Machine-learning estimates, not calculations

AlN, interstitial P (Pᵢ) diffusion, 1+ charge state | surrogate HSE06 hybrid DFT | migration barrier: 1.32 eV